Machine-learning estimates (not first-principles results)

With ML-r2SCAN+rVV10, we obtain for C5HAgIN3S (P21/c) an electron effective mass along the c axis of 4.3 m₀.

With ML-r2SCAN+rVV10, we obtain for TlKSBr$_6$ (P$\bar{4}$2m) an electron effective mass along the c axis of 0.83 m₀.

Calculations on K$_4$HgAs$_2$ (R$\bar{3}$m) with ML-r2SCAN+rVV10 yield an electron effective mass along the c axis of 0.237 m₀.

With ML-r2SCAN, we obtain for Cs$_3$Rb$_2$LuScF$_{11}$ (P312) an electron effective mass along the c axis of 0.55 m₀.